Machine-learning estimates, not calculations

ML-r2SCAN+rVV10 gives Pbcn MgTe$_2$O$_5$(001) covered by Pm$\bar{3}$n Nb$_3$Sn(110) (remark: this method failed a lab check: work of separation) a work of separation per unit area of 4.78 J m⁻².
ML-r2SCAN+rVV10 gives P-3m1 PtTe2(0001) on Pnma BaH2(001) (remark: this method failed a lab check: work of separation) a work of separation per unit area of 0.51 J m⁻².